Surrogate-model predictions.

Ta$_{5}$Si$_{3}$ (10$\bar{1}$1) (P6$_{3}$/mcm, hexagonal) was studied in ML-DFT (PBEsol), where its E$_{surf}$ equals 2.61 J m-2.

pyrochlore Sc$_{2}$Mn$_{2}$O$_{7}$ (211) was studied in ML-r2SCAN meta-GGA, where its E$_{surf}$ equals 1.95 J m-2.